Approximate values from a learned model for real and hypothetical materials (not calculations):

## Ti4Zn2Ga5 (P2/m)
ML-r²SCAN results
formation energy: -0.4 eV per atom

## Ba2 Ca1 O3 (Immm)
ML-GW (G0W0@r2SCAN) results
predicted band-gap energy: 4.0 eV

## Cu1 Hf1 O8 Sb2 (Cmmm), at a temperature of 300 K
ML-r2SCAN+U results
isotopically pure lattice thermal conductivity: 15 W/m-K

## InAs/Zn0.0625Cd0.9375S0.9375Se0.0625 (substrate: GaSb(110))
ML-HSE06+SOC results
remark: this method failed a lab check
valence band offset (InAs relative to Zn0.0625Cd0.9375S0.9375Se0.0625): 1.1 eV

## In0.0625Al0.9375As/Al0.875Ga0.125As (substrate: GaSb(001))
ML-HSE06+SOC results
remark: this method failed a lab check
conduction band offset (Al0.875Ga0.125As relative to In0.0625Al0.9375As): 0.0 eV

## Bi3 Pa4 Sn1 (P2/c), (010)-oriented surface
ML-r2SCAN+rVV10 results
E_vac − EF: 3.8 eV

## Al8 Fe4 Sm1 (P1), (011)-oriented surface
ML-LDA results
E_vac − EF: 4.2 eV

## Ag6 Ge4 Hf1 Si1 (P321), (Si_Hf + Hf_Si) defect complex, charge: 0
ML-r²SCAN results
E_f (close antisite pair): 1.6 eV